Surrogate-model predictions

CuZn(110) on BaO-ended BaTiO3(001) (cubic perovskite structure)
functional: estimated r2SCAN+rVV10
remark: this method failed a lab check: a work of adhesion's change between two substrates
reversible work per unit area to separate the interface into two free surfaces: 0.7 J/m2

P6_3/mmc erbium(10-11) on top of Fm-3m beryllium carbide (111)
functional: estimated r2SCAN+rVV10
remark: this method failed a lab check: work of separation
work per unit area to separate the interface into two free surfaces: 1.8 J/m2

Im-3m lithium(111) on top of Im-3m niobium(110)
functional: estimated r2SCAN+rVV10
work per unit area to separate the interface into two free surfaces: 1.8 J/m2

Fm-3m Ag(100) on P-3m1 SrMg2As2(10-11)
functional: estimated r2SCAN+rVV10
remark: this method failed a lab check: work of separation
work per unit area to separate the interface into two free surfaces: 1 J/m2

P6_3/mmc Hf3Al3C5(0001) on top of R-3c aluminum fluoride (0001)
functional: estimated r2SCAN+rVV10
remark: this method failed a lab check: work of separation
work per unit area to separate the interface into two free surfaces: 1.9 J/m2

Sn(100) on Sc-ended ScB2(11−21) (aluminium diboride structure)
functional: estimated r2SCAN+rVV10
remark: this method has passed no lab check, and failed one on pairs that react
reversible work per unit area to separate the interface into two free surfaces: 1.7 J/m2

I4/mmm tungsten disilicide (101) on top of P-3m1 MgO2H2(0001)
functional: estimated r2SCAN+rVV10
remark: this method failed a lab check: work of separation
work per unit area to separate the interface into two free surfaces: 0.5 J/m2

Fm-3m actinium(111) on top of P6_3/mmc osmium(10-10)
functional: estimated r2SCAN+rVV10
work per unit area to separate the interface into two free surfaces: 3.9 J/m2

Fm-3m nickel(100) on top of R-3m calcium cyanamide (01-12)
functional: estimated r2SCAN+rVV10
remark: this method failed a lab check: work of separation
work per unit area to separate the interface into two free surfaces: 1 J/m2

Pbcn divanadium carbide (010) on top of R-3m PtCoO2(0001)
functional: estimated r2SCAN+rVV10
work per unit area to separate the interface into two free surfaces: 6.3 J/m2

P6_3/mmc hafnium(10-11) on top of P6_3/mmc nickel antimonide (10-11)
functional: estimated r2SCAN+rVV10
work per unit area to separate the interface into two free surfaces: 3.8 J/m2

R-3m Sb(0001) on P63/mmc K3P(10-10)
functional: estimated r2SCAN+rVV10
remark: this method failed a lab check: work of separation
work per unit area to separate the interface into two free surfaces: 0.4 J/m2

Pm-3m SrMg(100) on top of P6_3/mmc cobalt(0001)
functional: estimated r2SCAN+rVV10
work per unit area to separate the interface into two free surfaces: 2.5 J/m2

P6/mmm titanium diboride (0001) on top of Fm-3m sodium fluoride (100)
functional: estimated r2SCAN+rVV10
remark: this method failed a lab check: work of separation
work per unit area to separate the interface into two free surfaces: 0.5 J/m2

I-42d CdSiAs2(101) on Fm-3m Xe(100)
functional: estimated r2SCAN+rVV10
work per unit area to separate the interface into two free surfaces: 0.2 J/m2

P6_3/mmc AlTi4N3(0001) on top of Cmc2_1 Cs2Se3(110)
functional: estimated r2SCAN+rVV10
remark: this method failed a lab check: work of separation
work per unit area to separate the interface into two free surfaces: 1.4 J/m2

Pna2_1 zinc chloride (110) on top of P4/mbm rubidium tetrafluoroaluminate (100)
functional: estimated r2SCAN+rVV10
work per unit area to separate the interface into two free surfaces: 0.5 J/m2

hafnium(0001)/PtCoO2(01−12) (delafossite structure)
functional: estimated r2SCAN+rVV10
remark: this method has passed no lab check, and failed one on pairs that react
reversible work per unit area to separate the interface into two free surfaces: 4.5 J/m2

I-42d silver indium selenide (110) on top of P3_121 germanium dioxide (01-11)
functional: estimated r2SCAN+rVV10
work per unit area to separate the interface into two free surfaces: 1.2 J/m2

I4/mmm zirconium dihydride (112) on top of Fm-3m diiridium phosphide (111)
functional: estimated r2SCAN+rVV10
work per unit area to separate the interface into two free surfaces: 3.4 J/m2

I4/mmm indium(001) on top of Im-3m niobium(110)
functional: estimated r2SCAN+rVV10
work per unit area to separate the interface into two free surfaces: 2.6 J/m2

Pbcn ditungsten carbide (111) on top of P4_132 Mo3Al2C(100)
functional: estimated r2SCAN+rVV10
work per unit area to separate the interface into two free surfaces: 5.4 J/m2

P4/mmm MnPt(001) on Cmcm NbB(010)
functional: estimated r2SCAN+rVV10
work per unit area to separate the interface into two free surfaces: 4.3 J/m2

P6_3/mmc Ti2AlC(0001) on top of Pm-3m tetrairon nitride (111)
functional: estimated r2SCAN+rVV10
work per unit area to separate the interface into two free surfaces: 5.2 J/m2